These calculated values have been blurred a little, so none is exact

{"formula": "m-hafnium(IV) oxide", "case": "complex formed by a Sn atom occupying a Hf lattice site and a C atom occupying an O lattice site (Sn_Hf–C_O)", "xc": "approximate HSE06 hybrid DFT", "remark": "some electrons of C_O–Sn_Hf(-4) may be the host's own", "binding energy of the complex (C_O′′ + Sn_Hf′′ -> (C_O-Sn_Hf)′′′′, > 0 is attractive) [eV]": -0.86}